Machine-learning estimates, not calculations

Fd-3m Si(110)/Fd-3m Ge(100) interface / ML-predicted r²SCAN+rVV10 / work of separation: 1.97 J/m²
Cmc21 WP2(021) on C2/m TaAs2(20-1) / ML-predicted r²SCAN+rVV10 / work of separation: 1.37 J/m²
I4/mcm CuAl2(101)/I4/mmm TiAl3(101) interface / ML-predicted r²SCAN+rVV10 / work of separation: 2.94 J/m²
Zr(0001)/SiO2(111) (α-cristobalite type) interface / ML-predicted r²SCAN+rVV10 (remark: this method failed a lab check: a work of adhesion's change between two substrates) / work of separation: 2.22 J/m²
Cmcm LaRh(010)/Fm-3m Xe(110) interface / ML-predicted r²SCAN+rVV10 (remark: this method failed a lab check: work of separation) / work of separation: 0.16 J/m²
Ni(001) on Zr-ended Zr2SnC(0001) (211 MAX structure) / ML-predicted r²SCAN+rVV10 (remark: this method has passed no lab check, and failed one on pairs that react) / work of separation: 4.85 J/m²
Fd-3m LiGa(111)/P6_3/mmc K3As(0001) interface / ML-predicted r²SCAN+rVV10 (remark: this method failed a lab check: work of separation) / work of separation: 0.62 J/m²
R32 Ni3Se2(01-12)/Pm-3m YbHg(110) interface / ML-predicted r²SCAN+rVV10 / work of separation: 1.85 J/m²
Pnma SrHfO3(010) on I-4 ZnGa2Te4(001) / ML-predicted r²SCAN+rVV10 / work of separation: 1.18 J/m²
P21/m ZrTe3(001) on I41/amd MoB(001) / ML-predicted r²SCAN+rVV10 / work of separation: 1.03 J/m²
P-62m Pd2Ge(10-10)/I4/mmm CaO2(001) interface / ML-predicted r²SCAN+rVV10 (remark: this method failed a lab check: work of separation) / work of separation: 0.86 J/m²
Ag(111) on NbB(010) (CrB structure) / ML-predicted r²SCAN+rVV10 (remark: this method has passed no lab check, and failed one on pairs that react) / work of separation: 2.85 J/m²
Pnma GdGaO3(001)/R-3m KLaO2(10-14) interface / ML-predicted r²SCAN+rVV10 / work of separation: 1.11 J/m²
R32 Ni3Se2(10-11)/R-3m Ba3V2O8(0001) interface / ML-predicted r²SCAN+rVV10 (remark: this method failed a lab check: work of separation) / work of separation: 0.34 J/m²
P63mc BeO(10-10) on Amm2 La4O4Se3(100) / ML-predicted r²SCAN+rVV10 / work of separation: 0.65 J/m²
Fm-3m NbC(100) on Cmmm BiTi8O7(010) / ML-predicted r²SCAN+rVV10 / work of separation: 2.04 J/m²
R-3c NdAlO3(0001)/P2/c ScNbO4(010) interface / ML-predicted r²SCAN+rVV10 / work of separation: 1.81 J/m²
P63/mmc Hf3Al3C5(0001) on Fd-3m PrPt2(111) / ML-predicted r²SCAN+rVV10 / work of separation: 3.37 J/m²
Pnma Sr2Si(100) on R-3m KLaTe2(10-14) / ML-predicted r²SCAN+rVV10 / work of separation: 0.68 J/m²
I4/mcm Mo5Si3(100)/Cmcm ScSi(001) interface / ML-predicted r²SCAN+rVV10 / work of separation: 3.13 J/m²
Im-3m Cs(100)/I4_1/amd HfSiO4(110) interface / ML-predicted r²SCAN+rVV10 (remark: this method failed a lab check: work of separation) / work of separation: 0.61 J/m²
Fm-3m Ar(100)/R-3c Al2O3(11-23) interface / ML-predicted r²SCAN+rVV10 / work of separation: 0.19 J/m²
Pm-3m SrTl(111) on P-6m2 WC(11-20) / ML-predicted r²SCAN+rVV10 / work of separation: 2.53 J/m²
P6/mmm YB2(10-11)/Fm-3m PbTe(100) interface / ML-predicted r²SCAN+rVV10 (remark: this method failed a lab check: work of separation) / work of separation: 1.43 J/m²
P-6m2 MoC(10-10) on Fm-3m Rb2Te(110) / ML-predicted r²SCAN+rVV10 (remark: this method failed a lab check: work of separation) / work of separation: 0.75 J/m²
P2/c InTaO4(110) on Cmcm NaAlF4(010) / ML-predicted r²SCAN+rVV10 / work of separation: 0.96 J/m²
F-43m HoAuSn(110)/Fm-3m K2PtCl6(110) interface / ML-predicted r²SCAN+rVV10 / work of separation: 1.55 J/m²
Fm-3m GeTe(111)/P-6m2 InSe(0001) interface / ML-predicted r²SCAN+rVV10 / work of separation: 0.33 J/m²
R-3m PtCoO2(01-12)/P4_2/mnm RuO2(101) interface / ML-predicted r²SCAN+rVV10 / work of separation: 1.66 J/m²
Fm-3m YH2(110) on Pnma NaMgF3(010) / ML-predicted r²SCAN+rVV10 (remark: this method failed a lab check: work of separation) / work of separation: 1.01 J/m²
P2_1/m MoTe2(001)/Cmcm Pd3S(001) interface / ML-predicted r²SCAN+rVV10 / work of separation: 1.36 J/m²
Pnnm Pd2B(010)/P4_2/mnm RuO2(110) interface / ML-predicted r²SCAN+rVV10 / work of separation: 2.46 J/m²